compound & space group & case & method & remark & result \\
\hline
Rb$_3$Gd$_3$Al$_2$O$_2$F$_{14}$ & #159 & - & ML-r2SCAN meta-GGA & - & ε(0) 8.9 \\
SnSe & #160 & at 300 K & ML-r2SCAN+rVV10 & - & lattice contribution to thermal conductivity in the isotopically pure limit 2.01 W/m·K \\
IrO6SbSr2 & I4/m & (001) surface plane & ML-r2SCAN meta-GGA & - & γ$_{surf}$ 1.31 J/m2 \\
RhIn on O-terminated diamond(111) & - & - & ML-r2SCAN with HSE06 band edges & this method failed a lab check & n-type Schottky barrier height 4.18 eV \\